Output of a DFT surrogate for materials that may not exist (not calculations)

Crystal & Space group & Case & Functional & Remark & Result \\
\hline
C & P63/mmc & dilute Fe solute & ML-r2SCAN+rVV10 & - & heat of solution from its element 5.31 eV \\
Sb10Pb5Se6S10O4 & #5 & - & ML-r2SCAN+rVV10 & - & hole mass 1.00 m_e \\
TeTaON glass (25.7 at.% Te, 7.7 at.% Ta, 58.6 at.% O and 8 at.% N) & - & - & ML-r2SCAN with HSE06's shift & a learned potential made the glass; this method failed a lab check & predicted Tauc gap 3.38 eV \\
silicon zinc aluminum oxide glass (Si0.52Zn0.29Al0.19O1.615) & - & - & ML-r2SCAN meta-GGA & a learned potential made the glass & static dielectric constant 6.46 \\
Li2CuAs & #194 & - & ML-optB86b-vdW & - & predicted band gap 0.00 eV \\
ZrNb2B4 & Immm & (011) surface & ML-r2SCAN meta-GGA & - & surface energy 3.40 J/m2 \\
In0.9375Al0.0625As0.6875Sb0.3125/AlAs0.375Sb0.625 on GaSb(001) & - & - & ML-HSE06 + spin-orbit coupling & this method failed a lab check & electron barrier from the first layer into the second 0.96 eV \\
interface between Rh(111) and Ga2O3(010) (β-gallia structure) & - & - & ML-r2SCAN+rVV10 with HSE06 band edges & - & electron barrier 1.39 eV \\
ML BiOCl contacted by Ru(11-20) & - & - & ML-r2SCAN+rVV10 & - & unrelaxed work of separation 0.87 J/m² \\
Hf8Sc2NbCdO13 & #164 & - & ML-r2SCAN+U & - & predicted band gap 0.00 eV \\
Hf & P63/mmc & dilute Sb solute & ML-r2SCAN meta-GGA & - & heat of solution from its element -0.86 eV \\
P3C5S6IN6 & I222 & - & ML-r2SCAN meta-GGA & - & hole mass 7.4 m_e \\